A N-for-O substitution (N_O) in P2O5 (space group Fdd2) was studied in ML-HSE06 (remark: further charges may be stable), where its E(0/-1) - E_VBM equals 2.41 eV.

Within ML-r²SCAN, CdZn2Se3 (space group Cmc21) (remark: without LO-TO splitting) is found to have a highest Γ-point phonon frequency of 224 1/cm.

Within ML-r²SCAN, Y9HgTaW5O32 (space group P2) (temperature: 300) is found to have a Tr(κL)/3 of the isotopically pure material at 300 K (BTE, r2SCAN functional) of 1.98 W m⁻¹ K⁻¹.

TlBeScS3 (space group Cmcm) was studied in ML-r²SCAN, where its CBM effective mass equals 0.92 mₑ.

a-Zr20.5Si7.2Ta4.9O67.5 was studied in ML-r²SCAN (remark: a learned potential made the glass), where its DC dielectric constant equals 17.0.

Within ML-r2SCAN+U, with HSE06's ε∞, Hf6TiGe2O18 (space group P212121) is found to have a static εr of 20.6.

Within ML-r²SCAN, amorphous SiO2/HfO2 with an oxide layer of 50% Ge and 50% Pa, at 3.6×10¹⁴ cations/cm² (remark: a learned potential made the glass; this method failed a lab check; the HfO2 is largely crystalline) is found to have a Vth shift of -0.181 V.

amorphous carbon-tellurium (92 at.% C and 8 at.% Te, 2.168 g/cc) was studied in ML-r2SCAN+rVV10 (remark: a learned potential made the glass), where its Young's modulus of elasticity equals 212 GPa.

Within ML-r²SCAN, amorphous nickel-hafnium-silicon alloy (64 at.% Ni, 24 at.% Hf and 12 at.% Si) (remark: a learned potential made the glass) is found to have a formation energy per atom of -0.45 eV atom⁻¹.

the LuZr2C3 (221) surface (space group P4/mmm) was studied in ML-r²SCAN, where its vacuum work function equals 3.46 eV.

Within ML-r²SCAN, CdB10P12O41 (space group R3m) (at 300 K) is found to have a lattice contribution to thermal conductivity in the isotopically pure limit of 3.02 W m⁻¹ K⁻¹.

C16H20Gd2O20S2 (space group P-1) was studied in ML-r2SCAN+rVV10, where its incompressibility equals 30.1 GPa.

Cs3ScBr6 (space group R-3c) was studied in ML-r2SCAN+rVV10, where its Tr(κL)/3 of the isotopically pure material at 300 K (BTE, r2SCAN functional) equals 0.316 W m⁻¹ K⁻¹.

Within ML-r²SCAN, SrV2O6 (space group Pbam) is found to have an electronic contribution to the dielectric constant of 4.91.

Within ML-r2SCAN+rVV10 with HSE06 band edges, a tetragonal InGaSb2(100) [zincblende (110)]/trigonal SiO2(10-11) stack, lattice match 2 is found to have a valence band offset of InGaSb2 with respect to SiO2 of 4.23 eV.

amorphous B45Al29Se26 oxynitride with 24% N was studied in ML-r2SCAN+rVV10 (remark: a learned potential made the glass), where its ρ equals 3.07 g/cm3.

the IrO2(110)–monolayer WSSe (S side down) interface was studied in ML-r2SCAN+rVV10, where its work of adhesion W_adh for rigid separation equals 0.54 J m⁻².

a rhombohedral Ba2NF(10-11)/rhombohedral RbErS2(10-14) stack was studied in ML-r2SCAN+rVV10 with HSE06 band edges (remark: 4f levels left out), where its valence band offset of Ba2NF with respect to RbErS2 equals 1.25 eV.

cubic Ta(110) grown on trigonal CaCd2As2(0001) was studied in ML-r2SCAN+rVV10 (remark: this method failed a lab check), where its interfacial work of separation equals 2.22 J m⁻².

Within ML-r2SCAN+rVV10, a-Ga22B18O60 (remark: a learned potential made the glass) is found to have a formation energy per atom of -2.22 eV atom⁻¹.

Within ML-r2SCAN+rVV10, CsV2S3 (space group Cmcm) is found to have a heat of formation of -1.33 eV atom⁻¹.

Al0.75Ga0.25P0.25Sb0.75/GaSb on InAs(110) was studied in ML-HSE06 with spin–orbit coupling (remark: this method failed a lab check), where its valence band offset of Al0.75Ga0.25P0.25Sb0.75 with respect to GaSb equals -0.47 eV.

Within ML-r2SCAN+rVV10, Cd2SbP2I (space group C2/c) is found to have a mh* of 0.66 mₑ.

Within ML-r2SCAN with HSE06 band edges, Zr3Cu4Si2 on top of 4H-SiC(000-1) (remark: this method failed a lab check) is found to have a Schottky barrier to the conduction band of 0.87 eV.

Sc4NaSbO (space group Cmcm) was studied in ML-r²SCAN, where its predicted VBM–CBM gap equals 0.00 eV.

Within ML-r²SCAN, Zr in hcp Co at 700 K is found to have a grain-boundary segregation free energy ΔG_seg of -0.89 eV.

Al5Cd3P3Se3O24 (space group P2) was studied in ML-r²SCAN (remark: without LO-TO splitting), where its highest Γ-point phonon frequency equals 1154 1/cm.

Within an ML model of a learned potential, amorphous gallium-antimony-sulfur (38 at.% Ga, 17 at.% Sb and 45 at.% S) is found to have a ρ of 4.11 g/cm3.

Ba vacancy (V_Ba) diffusion in BaO (space group P63mc) (ion charge: 2, path: the easiest) was studied in ML-r2SCAN on a learned potential's paths, where its migration energy equals 0.93 eV.

Within ML-r²SCAN, a-Ti17.4Al17Zn2.6O63 (remark: a learned potential made the glass) is found to have a DC dielectric constant of 17.3.

CaZn2O3 (space group Amm2) was studied in ML-TASK, where its predicted VBM–CBM gap equals 2.97 eV.

a-Si16.7Y13.4Ta7.1O45.8N17 was studied in ML-r²SCAN (remark: a learned potential made the glass), where its predicted band gap including tail states equals 3.06 eV.